Estimates, from a fitted model

# ML-estimated thermal conductivity [W/(m K)]; ML-estimated shear modulus G [gigapascals]; ML-estimated Debye temperature [kelvins]; ML-estimated highest optical phonon frequency [cm⁻¹]
As3Ni = 16.2, 54, 330, 290
Tl9BiS6 = 0.419, 10.3, 120, 270
Ta2CrSe4 = 1.56, 45.9, 240, 290
Cr₄MnTe₈ = 1.83, 24.2, 200, 240
Nd₂Ge₂Se₇ = 0.84, 19.9, 210, 290
AgCrTe₂ = 0.64, 18.1, 140, 230
Hf0.6Zr0.4PdO4 = 6.4, 87, 470, 740
CrClO2 = 2.97, 11.5, 240, 950